LiCa3Hf2N5 (lithium calcium hafnium nitride) (C2/c, #15) was studied in ML-r²SCAN, where its mean lattice thermal conductivity with one isotope of each element at 300 K by the Boltzmann equation in r2SCAN equals 4 W/(m K). Within ML-r2SCAN+rVV10 with HSE06 band edges, Cu2MgSiS4 (010) on top of BeO (0001)A is found to have a valence offset (film less substrate) of 3.3 eV. Within ML-r²SCAN, Hf2Rh3Al (P4/mmm) is found to have a plasma frequency of 5.0 eV. Within ML-r²SCAN, CuPSe3 (P42/mnm, #136) is found to have a mean lattice thermal conductivity with one isotope of each element at 300 K by the Boltzmann equation in r2SCAN of 1.4 W/(m K). Ir vacancy diffusion in Ti2Ir5Si (titanium iridium silicide) (Pbam, #55) (path: the easiest) was studied in ML-r2SCAN on a learned potential's paths, where its migration barrier equals 2.6 eV. Within ML-HSE, NbScSrPbO6 (F-43m, #216) is found to have an electronic permittivity of 5.1. Within ML-r2SCAN+rVV10, NaSiTe3 (R-3, #148) is found to have an energy of formation of -0.4 eV/atom. K4W3Mo3O20 (potassium tungsten molybdenum oxide) (P21/m, #11) was studied in ML-r2SCAN+U, where its hole mass equals 11 m_e. Within ML-r²SCAN, Rh2RuFeGa2Al2 (P-43m, #215) is found to have a plasma frequency of 3.4 eV. Y4SrSi3 (yttrium strontium silicide) (Pmm2, #25) was studied in ML-r²SCAN, where its estimated band gap equals 0.0 eV. Within ML-r2SCAN+rVV10, Cs4PoSe (P4/mmm, #123) is found to have a shear modulus of 4.8 GPa. Within ML-r2SCAN+rVV10, Sc9InCu6O4 (scandium indium copper oxide) (I4mm, #107) is found to have an energy of formation of -1.5 eV/atom.